Properties predicted by machine learning (not first-principles results)

[ML-r2SCAN] ScCFeW in F-43m: unscreened plasma energy of free electrons = 3.12 eV
[ML-r2SCAN] HfV3C2As2 in P3m1: unscreened plasma energy of free electrons = 3.12 eV
[ML-r2SCAN] Mg3Ag2Al4 in C2/m: unscreened plasma energy of free electrons = 6.04 eV
[ML-r2SCAN] Ca8MgCu2 in C2/m: unscreened plasma energy of free electrons = 2.78 eV
[ML-r2SCAN] Ca6La3Ti6Cu8 in R-3m: unscreened plasma energy of free electrons = 1.85 eV
[ML-r2SCAN] Hf4C2Al in R-3m: unscreened plasma energy of free electrons = 3.60 eV
[ML-r²SCAN+rVV10] SeZnBi4 in P2/m: unscreened plasma energy of free electrons = 4.58 eV
[ML-r2SCAN] Sc3IrO in Pm-3m: unscreened plasma energy of free electrons = 4.26 eV
[ML-r2SCAN] Sr2Rh4GaRa3 in P-4m2: unscreened plasma energy of free electrons = 2.51 eV
[ML-r2SCAN] La4NiTa3 in P4/mmm: unscreened plasma energy of free electrons = 3.75 eV
[ML-r2SCAN] Cu5InGe in P4/mmm: unscreened plasma energy of free electrons = 7.78 eV
[ML-r2SCAN] ScNi4P3 in P4/mmm: unscreened plasma energy of free electrons = 5.00 eV